junction between GaAs1−xSbx (x = 0.75) and In0.75Al0.25As0.75Sb0.25, coherently strained to (001)-oriented GaAs0.625P0.375 by ML-HSE06 + SOC (remark: this method failed a lab check) → electron barrier from the first layer into the second -0.42 eV
Al3GaP4 (P-43m, no. 215), substitutional cobalt impurity at the gallium site by an ML model of the study of a defect (r2SCAN, against HSE06's band edges, with one trapped carrier's self-interaction removed) (remark: further charges may be stable) → defect's formation energy in mid-gap, under the growth that favours it 1.54 eV
Al3Ba3P5 (R-3c, no. 167), aluminum self-interstitial by ML-HSE (remark: further charges may be stable) → transition level above valence band (+1/0) 1.77 eV
Mg2Mo3O8 (P63mc), Ta on Mg's site by ML-DD-RSH-CAM (remark: further charges may be stable) → transition level above valence band (0/-1) 3.38 eV
VO_x-inserted amorphous SiO2/HfO2 by ML-r²SCAN (remark: a learned potential made the glass; this method failed a lab check; the HfO2 is largely crystalline) → threshold shift -0.233 V
GaMg3LiS5 (P1, no. 1) by ML-r2SCAN+rVV10 → shear modulus 20.7 GPa
interface between crystalline MoW and a-ZrO2, with 4.5 O/nm² at the interface by ML-r²SCAN (remark: a learned potential made the glass) → unrelaxed work of separation 3.15 J/m²
Al3Sc(111) on TiO2(001) (anatase structure) by ML-r2SCAN+rVV10 (remark: this method failed a lab check) → work of separation 1.48 J/m²
monoclinic HfS3(001)/cubic CsBr(110) by ML-r2SCAN+rVV10 with HSE06 band edges → valence offset (film less substrate) -0.35 eV
La (P63/mmc, no. 194), dilute-limit Sr incorporation by ML-r²SCAN → heat of solution from its element 0.42 eV
SiGe6C2N12 (P-1, no. 2), sulfur in an interstitial position, at the defect's most favorable μ limit by ML-r2SCAN with HSE06 band edges (remark: further charges may be stable) → formation energy with Fermi level in mid gap 2.86 eV
Sr2OBr2 (Ibam, no. 72) by ML-r2SCAN+rVV10 (remark: without LO-TO splitting) → highest zone-center phonon frequency 461 cm-1
a-Si0.51Ga0.29Zn0.2Ox by ML-r²SCAN (remark: a learned potential made the glass) → static dielectric constant 6.81
InP/In0.9375Ga0.0625P on InP(110) by ML-HSE06 + SOC (remark: this method failed a lab check) → hole barrier from the first layer into the second -0.01 eV
amorphous In62Ba25Al8Ga5 oxide by ML-r2SCAN+rVV10 (remark: a learned potential made the glass) → formation energy -2.19 eV/atom
cubic Mg2Sn(111)/rhombohedral Te4O9(0001) by ML-r2SCAN+rVV10 with HSE06 band edges → valence offset (film less substrate) 3.44 eV